amorphous silicon boron oxynitride (Si0.81B0.19O0.655N0.833) was studied in ML-r²SCAN (remark: a learned potential made the glass), where its static relative permittivity ε_r equals 6.00.
Within ML-r2SCAN+rVV10 with HSE06 band edges, the 1T-TaS2/ML phosphorene contact (remark: this method failed a lab check) is found to have a barrier height Φ_Bn of 1.18 eV.
orthorhombic CaSO4(010) on top of HfO2(010) [Pbca] was studied in ML-r2SCAN+rVV10 with HSE06 band edges, where its valence band offset ΔE_v (positive if lower in HfO2) equals -0.50 eV.
Within ML-r2SCAN+U, Cu2 Hf1 O4 in P4_2/nnm, No. 134 is found to have a bulk modulus K of 166 GPa.